Machine-learning estimates, not calculations

wurtzite GaN [P63mc], Na substituting for Ga with a single Mg atom replacing Ga as its nearest neighbour by estimated HSE06 => binding energy of the complex formed via Mg_Ga(-1) + Na_Ga(-2) → Mg_Ga–Na_Ga(-3) -1 eV
α-Ge, Sn on Ge's site next to interstitial F by surrogate HSE06 => binding energy (positive if they attract) (between neutral defects) -0.01 eV
beta-Ga2O3 [C2/m], nitrogen atom occupying an oxygen site paired with a nitrogen atom at an interstitial site by ML-estimated HSE06 => E_B (neutral) 1.61 eV
rutile SnO2, C on Sn's site next to interstitial C by surrogate HSE06 => binding energy for C_Sn(0) + C_i(+2) + e⁻ → C_Sn–C_i(+1) 4.03 eV
C-type Sc2O3, S-on-O substitution adjacent to In at a site normally held by Sc by ML-predicted HSE06 (remark: shallow levels aren't counted) => 0/-2 level relative to the VBM 5.29 eV
rutile GeO2 [P42/mnm], complex of one Si atom in place of a host Ge atom and an extra Fe atom between lattice sites at nearest-neighbour separation by estimated HSE06 => Fermi-level-dependent binding energy at the valence band's top 0.23 eV
wurtzite AlN [P63mc], Na substituting for Al next to substitutional Sn on the Al sublattice by surrogate HSE06 => pair binding energy at total charge -1 1.1 eV
4H-SiC, Cl on C's site next to Sr on Si's site by ML-HSE06 (remark: shallow levels aren't counted) => thermodynamic charge transition level (+3/+2) from the valence band 0.02 eV
silicon, manganese atom at an interstitial site beside a Co_i interstitial by surrogate HSE06 => binding energy for E_F pinned at the valence band's top -0.34 eV
cubic Y2O3, F on the O site next to a Fe_i interstitial by estimated HSE06 => binding energy (positive if they attract) (F_O(+1) + Fe_i(0) → F_O–Fe_i(+1)) 0.24 eV
HfZrO4 [Pc], 1NN complex of a single La atom replacing Hf with an extra Zr atom between lattice sites, an ordered alloy by ML-estimated HSE06 => binding energy in the neutral charge state 4.29 eV
wurtzite ZnO [P63mc], interstitial H next to interstitial vanadium (V, which isn't a vacancy) by surrogate HSE06 => binding energy for H_i^{•} + vanadium_i^{••} → (H_i-vanadium_i)^{•••} (> 0 is attractive) -0.79 eV